Surrogate-model predictions

surrogate hybrid DFT (HSE06) gives a missing Hf atom neighboring the vanadium interstitial in monoclinic HfO$_{2}$ (P2$_{1}$/c, No. 14) a binding energy (positive if they attract) (Fermi level at the conduction band's bottom) of 0.8 eV.
ML-hybrid DFT (HSE06) gives a B substitutional on Al neighboring the vanadium interstitial in wurtzite AlN (P6$_{3}$mc, No. 186) a binding energy (positive if they attract) (B_Al(0) + vanadium_i(+3) → B_Al–vanadium_i(+3)) of 1.54 eV.
ML-predicted hybrid DFT (HSE06) gives a Ca substitutional on Ga neighboring a Si substitutional on N in wurtzite GaN a binding energy (positive if they attract) (Ca_Ga(-1) + Si_N(0) → Ca_Ga–Si_N(-1)) of 0.06 eV.
ML-estimated hybrid DFT (HSE06) gives a Sc substitutional on Zr neighboring a W substitutional on Zr in monoclinic O$_{2}$Zr a binding energy (positive if they attract) (Sc_Zr(-1) + W_Zr(-1) → Sc_Zr–W_Zr(-2)) of -0.13 eV.
ML-hybrid DFT (HSE06) predicts that a Br substitutional on O neighboring a missing O atom in α-Al$_{2}$O$_{3}$ has a binding energy (positive if they attract) (Br_O(0) + v_O(0) → Br_O–v_O(0)) of 1.82 eV.
ML-predicted hybrid DFT (HSE06) gives substitutional Se neighboring the Cu interstitial in diamond cubic Si (Fd$\bar{3}$m, No. 227) (remark: shallow levels aren't counted) a transition level above valence band (+2/+1) of 0.11 eV.
surrogate hybrid DFT (HSE06) predicts that C-vacancy-assisted migration of C-site Cr in CSi (F$\bar{4}$3m, No. 216) (3C, q=+1) has a migration barrier of 5.87 eV.
ML-predicted DFT (r2SCAN) predicts that F diffusing interstitially in NiSi (Pnma, No. 62) (orthorhombic) has a migration barrier of 0.56 eV.